Surrogate-model predictions

When the 1NN complex of the Mn interstitial with Ge on the Al sublattice in α-Al2O3 is calculated with ML-HSE06, the energy lowering upon pairing, Ge_Al(+1) + Mn_i(+1) → Ge_Al–Mn_i(+2) is -0.18 eV.
When interstitial Fe adjacent to Li at an interstitial site in β-Ga2O3 is calculated with ML-HSE06, the neutral-state association energy is 0.19 eV.
We ran ML-estimated HSE06 on nickel on the silicon site beside bismuth in place of one silicon atom in diamond cubic Si (Fd-3m) and found that its binding energy (positive if they attract) (Bi_Si(+1) + Ni_Si(-1) → Bi_Si–Ni_Si(0)) is 0.62 eV.
When substitutional Ba on the Si sublattice next to substitutional N on the O sublattice in α-quartz SiO2 is calculated with estimated HSE06, the binding energy (attraction positive) for Ba_Si(-2) + N_O(-1) → Ba_Si–N_O(-3) is -1.79 eV.
When the F_O-Be_i pair in monoclinic HfO2 is calculated with surrogate HSE06, the binding energy (positive if they attract) (F_O(-1) + Be_i(-2) → F_O–Be_i(-3)) is 0.99 eV.
When C at a site normally held by O and one Na atom in an interstitial position side by side in periclase (MgO) is calculated with ML-estimated HSE06, the binding energy (attraction positive) for C_O(+4) + Na_i(+1) → C_O–Na_i(+5) is -1.09 eV.
We ran ML-HSE06 on O on Ge's site next to interstitial Na in diamond-cubic Ge and found that its equilibrium binding energy at the valence band's top is 0.31 eV.
When the Ga_Si-La_Si complex in 4H-SiC is calculated with ML-predicted HSE06, the binding energy of the -2 complex is -0.45 eV.
We ran ML-HSE06 on the 1NN complex of As at a site normally held by O with an extra F atom between lattice sites in cuprite Cu2O and found that its pair binding energy at total charge -2 is -0.29 eV.
We ran estimated HSE06 on Li on Ga's site next to Na on Ga's site in wurtzite GaN and found that its defect-pair binding energy for Li_Ga(-1) + Na_Ga(0) → Li_Ga–Na_Ga(-1) is 1.32 eV.
We ran ML-predicted HSE06 on the Al_Hf-Ti_Zr complex in HfZrO4 (Pc) (an ordered alloy) and found that its binding energy (positive if they attract) (between neutral defects) is 0.18 eV.
When an O_i interstitial beside substitutional Ga on the Zr sublattice in monoclinic ZrO2 is calculated with ML-predicted HSE06, the binding energy (positive if they attract) (Fermi level at the conduction band's bottom) is 0.01 eV.
When the first-neighbour pair formed by Ga at a site normally held by As and the La-on-Al substitution in zinc-blende AlAs is calculated with surrogate HSE06, the fixed-charge binding energy (q = +1) is 0.47 eV.
When Be in place of one In atom next to I replacing an O atom in bixbyite In2O3 is calculated with ML-estimated HSE06, the pair binding energy at total charge 0 is 1.6 eV.
When Al at a site normally held by Hf and substitutional Zr on the Hf site side by side in hafnon, HfSiO4 is calculated with surrogate HSE06, the binding energy (positive if they attract) (Fermi level at mid-gap) is 0.04 eV.
We ran ML-HSE06 on a complex of N on the O site and Sc substituting for La in A-type La2O3 and found that its binding energy for N_O(+2) + Sc_La(0) → N_O–Sc_La(+2) is 0.75 eV.